Approximate values: calculated results with some random noise added.

For the E(impurity at interface) − E(impurity in bulk Ge) for Se in place of Ge at the interface of GaAs on Ge(001) (1.55×10¹⁴ per cm²), the approximate r²SCAN value is -0.4 eV.
The approximate r²SCAN result for the impurity segregation energy (interface minus bulk GaN) of Bi in place of N at the interface of AlN on GaN(0001) (2.85×10¹⁴ per cm²) is about 0.03 eV.
In approximate r²SCAN, the E(impurity at interface) − E(impurity in bulk Ge) associated with nitrogen replacing germanium or silicon at the interface of Si₀.₅Ge₀.₅ grown on (001)-oriented germanium (1.55×10¹⁴ per cm²) (remark: another sort of site lies lower; the alloy is an ordered stand-in) is about -0.48 eV.
What does approximate r²SCAN give for the impurity segregation energy (interface minus bulk Si₀.₇₅Ge₀.₂₅) of interstitial Li at the Si₀.₇₅Ge₀.₂₅/Si(110) interface (0.6×10¹⁴ per cm²) (remark: the alloy is an ordered stand-in)? about -0.04 eV.
Entry for Sc in place of Ga or In at the interface of In0.25Ga0.75N on GaN(0001) (0.95×10¹⁴ per cm²) (remark: a nearly equal site gives another shift): approximate r²SCAN impurity segregation energy (interface minus bulk In₀.₂₅Ga₀.₇₅N) = -0.02 eV.
The approximate HSE value of the impurity segregation energy (interface minus bulk Si₀.₅Ge₀.₅) for Ga in place of Ge or Si at the interface of Si0.5Ge0.5 on Si(001) (1.69×10¹⁴ per cm²) (remark: the alloy is an ordered stand-in) is about 0.06 eV.
Approximate r²SCAN | In₀.₂₅Ga₀.₇₅As on (001) GaAs with S substitution for As at the interface (0.78×10¹⁴ per cm²) | impurity segregation energy (interface minus bulk In₀.₂₅Ga₀.₇₅As) | 0.08 eV
Turning to the Ge/Si(001) heterostructure with an interfacial Ge or Si atom replaced by In (1.69×10¹⁴ per cm²), the approximate HSE E(impurity at interface) − E(impurity in bulk Si) amounts to about -0.54 eV.
As for substitutional In on Ge or Si sites at the Si₀.₅Ge₀.₅/Si(111) interface (0.65×10¹⁴ per cm²) (remark: the alloy is an ordered stand-in), the E(impurity at interface) − E(impurity in bulk Si) with approximate r²SCAN comes out at -0.2 eV.
As for the H interstitial at the interface between Ge and the Si(110) substrate (1.59×10¹⁴ per cm²), the E(impurity at interface) − E(impurity in bulk Si) with approximate r²SCAN comes out at 0.05 eV.
This section concerns As in place of Ge or Si at the interface of Ge on Si0.25Ge0.75(001) (1.59×10¹⁴ per cm²) (remark: the alloy is an ordered stand-in), whose E(impurity at interface) − E(impurity in bulk Ge) in approximate HSE is -0.05 eV.
For indium sitting on aluminum or gallium sites where the AlAs layer meets the underlying GaAs(001) (1.56×10¹⁴ per cm²), the approximate r²SCAN impurity segregation energy (interface minus bulk AlAs) is 0.1 eV.
With exchange and correlation described by approximate HSE, the impurity segregation energy (interface minus bulk GaAs) for Al₀.₂₅Ga₀.₇₅As on (001) GaAs with Sb substitution for As at the interface (1.56×10¹⁴ per cm²) is about 0.03 eV.
The E(impurity at interface) − E(impurity in bulk Si) obtained with approximate r²SCAN for Al in place of Ge or Si at the interface of Si0.75Ge0.25 on Si(001) (1.69×10¹⁴ per cm²) (remark: the alloy is an ordered stand-in) is about -0.22 eV.
For AlN on (0001) GaN with Bi substitution for N at the interface (0.71×10¹⁴ per cm²), the impurity segregation energy (interface minus bulk AlN) expected from approximate r²SCAN is about -1.8 eV.
With approximate HSE, the E(impurity at interface) − E(impurity in bulk Si) for substitutional N on Ge or Si sites at the Si₀.₅Ge₀.₅/Si(111) interface (1.95×10¹⁴ per cm²) (remark: another sort of site lies lower; the alloy is an ordered stand-in) is -0.21 eV.
System: manganese sitting on gallium or indium sites where the In₀.₂₅Ga₀.₇₅N layer meets the underlying GaN(0001) (2.85×10¹⁴ per cm²) (remark: a nearly equal site gives another shift); functional: approximate r²SCAN; impurity segregation energy (interface minus bulk In₀.₂₅Ga₀.₇₅N): -0.02 eV.
